Within ML-HSE06, Na2HgGeTe2Se2 [Fmm2] is found to have an estimated E_gap with SO coupling of 0.9 eV. Within ML-r²SCAN, rhombohedral Au2 Co3 Fe3 La4 Sb8 [R3̄m] is found to have an estimated E_gap with SO coupling of 0.0 eV. Sr2CoN [R3m] was studied in ML-r2SCAN+rVV10, where its estimated E_gap with SO coupling equals 0.0 eV. tetragonal C₂₀H₂₀CuF₆N₄Bi [I4̄] was studied in ML-HSE06, where its estimated E_gap with SO coupling equals 3.4 eV. orthorhombic Au2 Br8 Pb1 [Pbcm] was studied in ML-r2SCAN+rVV10, where its estimated E_gap with SO coupling equals 1.0 eV. Within ML-r2SCAN+U, orthorhombic Cl2 O2 Tm1 [Pnma] (remark: 4f levels left out) is found to have an estimated E_gap with SO coupling of 1.2 eV. Within ML-HSE06, Se10H10O3 [P321] is found to have an estimated E_gap with SO coupling of 2.4 eV. ZnSnTeO6 [P-31c] was studied in ML-r²SCAN, where its estimated E_gap with SO coupling equals 2.0 eV. Within ML-r²SCAN, rhombohedral Co2 Pd1 V1 [R3̄m] is found to have an estimated E_gap with SO coupling of 0.0 eV. Within ML-r²SCAN, tetragonal Mo5 V4 W1 [P4/mmm] is found to have an estimated E_gap with SO coupling of 0.0 eV. Within ML-HSE06, Nb7CdSnAs3O24 [P21/c] is found to have an estimated E_gap with SO coupling of 2.9 eV. Within ML-r²SCAN, Y2H2TeS [P-3m1] is found to have an estimated E_gap with SO coupling of 1.3 eV. Within ML-r²SCAN, cubic Fe1 Ge1 Ir1 Zr1 [F4̄3m] is found to have an estimated E_gap with SO coupling of 0.0 eV. tetragonal F3 Ir1 Ru3 S6 [I4̄] was studied in ML-HSE06, where its estimated E_gap with SO coupling equals 1.5 eV. ZrAgF5 [P42/m] was studied in ML-HSE06, where its estimated E_gap with SO coupling equals 4.8 eV. Li4CoPdO6 [C2] was studied in ML-r2SCAN+U, where its estimated E_gap with SO coupling equals 1.4 eV. Within ML-HSE06, monoclinic stannic pyrophosphate [P2₁/c] is found to have an estimated E_gap with SO coupling of 6.3 eV. cubic As1 Cu1 Hf1 Zn1 [F4̄3m] was studied in ML-r²SCAN, where its estimated E_gap with SO coupling equals 0.0 eV. Pd5AuO [P4/mmm] was studied in ML-r²SCAN, where its estimated E_gap with SO coupling equals 0.0 eV. Zr5AlSb2 [I4/mcm] was studied in ML-r²SCAN, where its estimated E_gap with SO coupling equals 0.0 eV. monoclinic C₆H₉ClIBO [P2₁/c] was studied in ML-r2SCAN+rVV10, where its estimated E_gap with SO coupling equals 3.5 eV. Within ML-GW (G0W0@r2SCAN), cubic Ca6 O8 Si1 [Fm3̄m] is found to have an estimated E_gap with SO coupling of 5.9 eV. Mg3C2 [C2] was studied in ML-r²SCAN, where its estimated E_gap with SO coupling equals 0.0 eV. Within ML-HSE06, triclinic C₁₆H₁₆Pd₂S [P1̄] is found to have an estimated E_gap with SO coupling of 2.4 eV.